formula  symmetry  system  theory  lattice thermal conductivity κ<sub>pure</sub> of isotopically pure material [W/m-K]
Ca<sub>2</sub>MnBiO<sub>5</sub>  No. 62  for T = 300 K  ML-r2SCAN+U  2.5